HfScGa3Cu5 (P6422)
functional: ML-r²SCAN
predicted band gap: 0.0 eV

Sb (R-3m), Sn as a dilute alloying solute
functional: ML-r2SCAN+rVV10
E_sol relative to the pure solute element: 0.1 eV

Mo5Pt4Si4 (I4/m)
functional: ML-r²SCAN
E_form: -0.5 eV/atom

melt-quenched amorphous In0.55Ge0.23Ga0.22O1.615
functional: ML-r²SCAN
remark: a learned potential made the glass
static dielectric constant: 13